Machine-learning estimates, not calculations

diamond (C), single Re atom replacing C paired with a single Cr interstitial at nearest-neighbour distance; ML-predicted HSE06 (remark: shallow levels aren't counted); transition level above valence band (+3/+2) 1.18 eV
silicon, nearest-neighbor pair of a N atom at an interstitial site and substitutional Pd on the Si sublattice; estimated HSE06 (remark: shallow levels aren't counted); 0/-1 ionization level above the VBM 0.75 eV
SiGe, ordered as zinc blende (the real alloy is random), Al_Si-V_Si complex; ML-HSE06; binding energy of the complex formed via Al_Si(-1) + v_Si(+1) → Al_Si–v_Si(0) 0.41 eV
GeO2, O-site Se with an adjacent O vacancy in charge state 0, rutile; surrogate r2SCAN; kinetic barrier to long-range diffusion 3.7 eV
GaSb, 0 state of Nb_Ga + V_Ga complex, zinc-blende; ML-predicted r2SCAN; migration barrier 1.73 eV
CaF2 (Fm-3m), hafnium migration by the interstitial mechanism, fluorite-type, charge +2; ML-r2SCAN; energy barrier for diffusion (excluding formation) 2.19 eV
A-type La2O3, complex of substitutional C on the O sublattice and a Mn atom at an interstitial site; ML-estimated HSE06; energy gain upon C_O(0) + Mn_i(+1) → C_O–Mn_i(+1) 1.82 eV
c-BN, Ag_B-Y_B complex; ML-estimated HSE06 (remark: shallow levels aren't counted); ε(+2/+1) − E_V 0.17 eV
wurtzite AlN, complex of an As_N substitution and Ti at an Al site; ML-estimated HSE06 (remark: shallow levels aren't counted); transition level above valence band (+3/+2) 0.22 eV
anatase TiO2 (I41/amd), K on Ti's site next to Y on Ti's site; ML-HSE06; binding energy with the Fermi level at the conduction band's bottom -0.17 eV
c-In2O3, vacancy on the In site paired with an extra, interstitial Li atom; estimated HSE06; binding energy (positive if they attract) (v_In(+1) + Li_i(+1) → v_In–Li_i(+2)) 0.56 eV
bulk 2H-WS2, first-neighbour pair formed by the O interstitial and Mn at a site normally held by W; estimated HSE06; E_B (neutral) 0.39 eV
wurtzite GaN, Fe on Ga's site next to interstitial Cu; ML-estimated HSE06; binding energy (positive if they attract) (between neutral defects) 1.64 eV
monoclinic HfO2, aluminum at a hafnium site next to sodium on the hafnium site; surrogate HSE06; binding energy (positive if they attract) (Al_Hf(0) + Na_Hf(0) → Al_Hf–Na_Hf(0)) 1.46 eV
β-Si3N4, Cd interstitial, q = 0; ML-estimated r2SCAN; diffusion barrier 0.07 eV
HfZrO4 (Pc), Mg on Hf's site next to Si on Zr's site, an ordered alloy; surrogate HSE06; binding energy (positive if they attract) (Mg_Hf(-2) + Si_Zr(-2) → Mg_Hf–Si_Zr(-4)) -0.2 eV
bixbyite Sc2O3, In on Sc's site next to Mo on Sc's site; estimated HSE06; equilibrium binding energy at the conduction band's bottom -0.18 eV
α-Al2O3, Ca on the Al site paired with Li substituting for Al; ML-HSE06; binding energy (positive if they attract) (Ca_Al(0) + Li_Al(0) → Ca_Al–Li_Al(0)) 1.48 eV
4H-SiC (P63mc), 1NN complex of substitutional As on the C site with substitutional P on the C site; ML-HSE06; binding energy (attraction positive) for As_C(+1) + P_C(+1) → As_C–P_C(+2) -0.5 eV
zinc-blende GaAs, Ta substituting for Ga directly beside Zn occupying one Ga site; ML-predicted HSE06 (remark: shallow levels aren't counted); position of the +1/0 level above the VBM 0.88 eV
β-Ga2O3, V_Ga defect adjacent to a single Y atom replacing Ga; surrogate HSE06 (remark: shallow levels aren't counted); -2/-3 thermodynamic level (from VBM) 2.13 eV
zinc-blende AlAs, nearest-neighbour configuration of one Ni atom in place of a host Al atom and Ge substituting for Al; ML-estimated HSE06; binding energy (positive if they attract) (between neutral defects) 1.82 eV
YOF (R-3m), migration of interstitial manganese, rhombohedral, charge +2; surrogate r2SCAN; diffusion barrier 2.06 eV
NiSi2 (Fm-3m), Mo on Si moving with a neighbouring V_Si, fluorite-type; ML-r2SCAN; migration enthalpy 1.87 eV